Estimates, from a fitted model

For each compound: ML-estimated C44 [GPa]; ML-estimated formation enthalpy [eV per atom]; ML-estimated Debye temperature [K]
Ga₂Ti: 73, -0.44, 434
Fe₀.₉₆Al₀.₀₄F₃: 46.1, -2.63, 400
MoNbTi: 47.6, -0.12, 341
Cl₅MnTb: 11.9, -2.12, 213
Co7Ir: 122, 0.00, 413
Sn3MgNb2O9: 31.7, -2.32, 338
OTe (space group #194): 21.8, -0.81, 219
N₃Ni₄Si₄Y₃: 103, -1.01, 471